| Crystal | Space group | Case | Functional | Remark | Result |
|---|---|---|---|---|---|
| Ge33Si30As10S27 glass (at.%) | - | - | ML-DFT-r2SCAN | a learned potential made the glass | static relative permittivity 14.3 |
| Cd5Te4S (11-20) surface | P3m1 | - | ML-r²SCAN+rVV10 | - | valence band maximum below the vacuum level 5.63 eV |
| Na(110) on Ta2O5(111) (B-type pentoxide structure) | - | - | ML-r²SCAN+rVV10 with HSE06 band edges | - | electron barrier height 0.37 eV |
| NbRh3 on Cd2SeTe(001) | - | - | ML-DFT-r2SCAN | - | interface energy per unit area 0.99 J m-2 |
| (Al2O3)0.81(Lu2O3)0.095(GeO2)0.095 glass | - | - | ML-r²SCAN with HSE06's shift | a learned potential made the glass; this method failed a lab check | estimated optical gap E_opt from Tauc extrapolation 5.30 eV |
| Bi6TeSe10 | R-3m | - | ML-r²SCAN+rVV10 | - | estimated band gap E_g 0.36 eV |
| Sr4HfTiO8 | P4/mbm | - | ML-r²SCAN+U+rVV10 | - | E_form -3.45 eV per atom |
| HfOs on a Ge(111) substrate | - | - | ML-r²SCAN with HSE06 band edges | this method failed a lab check | electron barrier height 0.46 eV |
| Ni2B on a ZnSe(110) substrate | - | - | ML-DFT-r2SCAN | - | interface energy per unit area 1.69 J m-2 |
| Fe | P6/mmm | dilute Si dopant | ML-DFT-r2SCAN | - | solution energy relative to the elemental solute -0.93 eV |
| Sn2RhAl3 (11-22) surface | P63/mmc | - | ML-DFT-r2SCAN | - | work function Φ 4.29 eV |
| interface between TiAl(101) and SiO2(001) (α-cristobalite structure) | - | - | ML-r²SCAN+rVV10 | this method failed a lab check | separation work 2.34 J m-2 |
| V(110) on SiO2(100) (rutile structure) | - | - | ML-r²SCAN+rVV10 | this method failed a lab check | separation work 1.43 J m-2 |
| K6LiYCd2Te10 (100) surface | C2/c | - | ML-r²SCAN+rVV10 | - | surface energy per unit area 0.31 J m-2 |
| bilayer InAsSe3 | - | - | ML-r²SCAN+rVV10 | this method failed a lab check | work of adhesion (W_ad) 0.280 J m-2 |
| HfPd2TiZn2 | P4mm | - | ML-DFT-r2SCAN | - | compression modulus 146 GPa |